ML-r²SCAN predicts that LaHg2SbO6 (#2) has an isotropic average of the lattice thermal conductivity tensor at 300 K without isotopic disorder (phonon Boltzmann equation, r2SCAN meta-GGA) of 3.5 W m⁻¹ K⁻¹.
ML-r²SCAN predicts that Ca3MoO6 (R-3) (at 300 K) has an isotopically pure κph of 6.7 W m⁻¹ K⁻¹.
ML-r2SCAN with HSE06 band edges predicts that the Pd2As–SiGe(110) interface (remark: this method failed a lab check) has a ΦBn of 0.77 eV.
ML-r2SCAN+rVV10 predicts that Cs2SrCdI6 (#164) has a compression modulus of 13.8 GPa.
ML-r²SCAN gives the Mg–O-terminated diamond(001) interface an interfacial energy γ of -5.46 J m⁻².
ML-r²SCAN gives Zr8Zn2C3N3 (#164) a plasma frequency of 2.59 eV.
ML-r2SCAN+rVV10 predicts that the (210) surface of Ge15Te2Pd2Se20 (P-4m2) has a workfunction of 5.00 eV.
ML-r²SCAN predicts that lanthanum orthovanadate (LaVO4) (#141) (temperature: 300) has an isotropic average of the lattice thermal conductivity tensor at 300 K without isotopic disorder (phonon Boltzmann equation, r2SCAN meta-GGA) of 7.8 W m⁻¹ K⁻¹.
ML-HSE06+SOC predicts that the In0.125Ga0.875As0.8125P0.1875/In0.375Al0.625As0.5Sb0.5 heterojunction, coherently strained to (001)-oriented GaAs (remark: this method failed a lab check) has a barrier height for electrons going from the first layer to the second layer of 0.17 eV.
ML-r2SCAN with HSE06's shift gives a-Si27.8Al7.8O58.6N5.8 (remark: a learned potential made the glass; this method failed a lab check) an estimated Tauc-plot optical bandgap of 6.36 eV.
ML-HSE predicts that the (100) surface of Ca2Pb3O8 (C2/m) (from the bulk band edges) has a valence band maximum below the vacuum level of 5.65 eV.
ML-r2SCAN with HSE06 band edges predicts that a Zr atom occupying an Y lattice site (Zr_Y) in KYHf3CN4 (#160) (remark: further charges may be stable) has a charge-state transition level (0/-) referenced to the VBM of 1.49 eV.
ML-HSE06+SOC gives the InAlAs (81.25% In)/InP heterojunction, coherently strained to (001)-oriented InAs (remark: this method failed a lab check) a barrier height for holes going from the first layer to the second layer of 0.19 eV.
ML-r2SCAN+rVV10 gives Pt(111) (Fm-3m) grown on IrGe4(0001) (P3121) (remark: this method failed a lab check) a work of separation (WoS) of 3.64 J m⁻².
ML-r2SCAN with HSE06's shift predicts that amorphous silicon boron hafnium oxide (Si0.43B0.3Hf0.27O1.85) (remark: a learned potential made the glass; this method failed a lab check) has an estimated Tauc-plot optical bandgap of 6.28 eV.
ML-r2SCAN+U predicts that MgPtO3 (#148) has an estimated band-gap energy of 2.55 eV.
ML-r²SCAN predicts that Zn6Cu3Te (#10) has an estimated band-gap energy of 0.00 eV.
ML-r2SCAN+rVV10 with HSE06 band edges gives the SrMoO4(101) (I41/a)/Ga2Te5(121) (I4/m) heterojunction a barrier height for holes going from the film to the substrate of -2.76 eV.
ML-r²SCAN gives the Ge_Zr + Zr_Ge antisite pair in Zr3Nb2Ni6Ge5Ir4 (#139) (charge: 0) a site-exchange energy for two neighboring atoms of 2.17 eV.
ML-r²SCAN predicts that the Fe3Ge–GaSb(001) interface has an interfacial energy γ of 2.03 J m⁻².
ML-r2SCAN+rVV10 predicts that a dilute Mn solute in Sb (R-3m) has a dissolution energy from the elemental solute of 0.63 eV.
ML-HSE gives amorphous Si91Mo9 oxide (remark: a learned potential made the glass) an estimated electronic gap counting tail states of 5.25 eV.
an ML model of the study of adsorption in HSE06 (starting from r2SCAN's structures) gives Nd2NiSb4 (112) (#115) a ΔE_O* (HSE06) of -0.40 eV.
ML-r²SCAN gives CaMgS2 (#166) an estimated band-gap energy of 3.22 eV.